Surrogate-model predictions

[surrogate r2SCAN] 4H-SiC, Y_Si–V_Si pair with charge +1: migration barrier = 5.79 eV